Machine-learning estimates, not calculations

Crystal, System, Theory, Remark, +3/+2 thermodynamic level below the CBM [eV]
m-HfO2, Ti on Hf's site next to interstitial Cu, ML-estimated HSE06, shallow levels aren't counted, 4.98